Machine-learning estimates (not first-principles results)

Task: estimate the ML-r²SCAN result for YB12 on GaAs(001).
Answer: interface energy 1.61 J/m²

Q: What does ML-r²SCAN give for In2AsP (110) covered by Pb?
A: The interface energy is 0.50 J/m².

Task: estimate the ML-r²SCAN result for α-Ga2O3 (0001) covered by Er5Ga3.
Answer: interface energy -5.01 J/m²

Task: estimate the ML-r²SCAN result for Ba on ZnS(110).
Answer: interface energy -3.92 J/m²